Rough figures, taken from calculations and perturbed at random

With approximate HSE06, we obtain for indium hopping via vacancies in HfO2 [P21/c] (monoclinic, on Hf's site, paired with a vacancy of Hf, charge -5) (remark: The guest and the vacancy have formal charges of one sign, so they may repel, and be kept together only by the definition) a migration barrier (along [0 0 1]) of 3.04 eV.